According to ML-HSE06 with spin–orbit coupling, Ga0.75In0.25As/In0.6875Al0.3125As0.75Sb0.25 on InP(001) (remark: this method failed a lab check) has a hole barrier from the first layer into the second of -0.16 eV.
According to ML-r2SCAN with HSE06 band edges, Si_Be in rhombohedral dipotassium tetrafluoroberyllate in R-3m, no. 166 (in the growth regime where the defect forms most readily) (remark: further charges may be stable) has a formation energy with Fermi level in mid gap of 0.59 eV.
According to ML-DFT-HSE06, Pd3Ni5Te in Ima2 has an estimated band gap of 0.00 eV.
According to ML-TASK, Y3LiN in Pm-3m has an estimated band gap of 0.00 eV.
According to ML-r2SCAN+U, Tl2MnPuO6 in R-3 has an estimated band gap of 0.67 eV.
At the ML-r2SCAN with HSE06's shift level, non-crystalline As0.31Te0.25Ge0.24Se0.2 (remark: a learned potential made the glass; this method failed a lab check) shows an estimated Tauc gap of 0.82 eV.
According to ML-DFT-r2SCAN, triclinic strontium diarsenate in P-1, no. 2 (calculated at 300 K) has an isotopically pure lattice thermal conductivity of 1.23 W/(m K).
At the ML-r2SCAN+rVV10 with HSE06 band edges level, monolayer WSSe (S side down) on Sb(01-12) (remark: this method failed a lab check) shows an electron barrier of 0.38 eV.
At the ML-r2SCAN+rVV10 with HSE06 band edges level, a Fm-3m Ag(111)/Immm Li2PdO2(001) Schottky contact (remark: this method failed a lab check) shows an electron barrier of 1.35 eV.
According to ML-DFT-HSE06, rhombohedral Al4Hf3As6C3N6 in R-3c, no. 167 has an estimated band gap of 0.97 eV.
At the ML-DFT-r2SCAN level, NaCaPbInS4 in Imma shows an electronic permittivity of 7.56.
At the ML-r2SCAN+rVV10 level, a (010)-oriented orthorhombic ordered ZnP0.5As0.5 surface in Pca21, no. 29 shows an ionization potential of 4.86 eV.
According to ML-r2SCAN and r2SCAN+rVV10, tetragonal ordered BaTe0.5S0.5 in P-4m2, no. 115 has an electronic permittivity of 4.75.
At the ML-DFT-HSE06 level, hexagonal scandium thiophosphate in P63, no. 173 shows an electronic permittivity of 5.14.
At the ML-DFT-HSE06 level, triclinic Sn2Hg3Rb2S8 in P-1, no. 2 shows an electronic permittivity of 4.83.
According to ML-DFT-r2SCAN, a (011)-oriented monoclinic GaScCuO4 surface in P2/m, no. 10 has an ionization potential of 5.75 eV.
At the ML-r2SCAN with HSE06 band edges level, I_Se in monoclinic GeIrSe in P21, no. 4 (remark: further charges may be stable) shows a transition level above valence band (0/-1) of 1.00 eV.
At the ML-HSE06, on the structure from r2SCANh level, orthorhombic manganese(II) metasilicate in Pbcn, no. 60 shows an electronic permittivity in HSE06 of 2.93.
According to ML-DFT-r2SCAN, one rhenium and one thulium atom with their lattice sites swapped in C14 Laves phase Re2Tm (charge: 0) has an energy to exchange two nearby atoms of 4.24 eV.
At the ML-DFT-r2SCAN level, a-Fe0.67Zr0.21Nb0.12 (remark: a learned potential made the glass) shows a density of 7.56 g/cm³.
According to ML-r2SCAN with hybrid band edges, the SiN0.52O1.22/4H-SiC interface (remark: a learned potential made the glass; this method failed a lab check) has an electron barrier of 2.53 eV.
At the ML-r2SCAN+rVV10 level, the 1L-Sb2Te3/Ti3C2Cl2 interface shows a unrelaxed work of separation of 0.22 J/m².
At the ML-DFT-r2SCAN level, non-crystalline Si0.73Ti0.27O2 (remark: a learned potential made the glass) shows an estimated gap with tail states of 3.59 eV.
According to ML-DFT-r2SCAN, monoclinic SnKF5 in Cm, no. 8 has a mean electron effective mass of 0.76 electron masses.